Crystal & Symmetry & Functional & Result \\
\hline
Ga$_{2}$W$_{5}$Mg$_{12}$ & C2/m & ML-r2SCAN & free-carrier plasma frequency 2.9 eV \\
Ca$_{3}$Ga$_{3}$Sb$_{3}$PAu & C2/c & ML-r2SCAN+rVV10 & predicted VBM–CBM gap 0.1 eV \\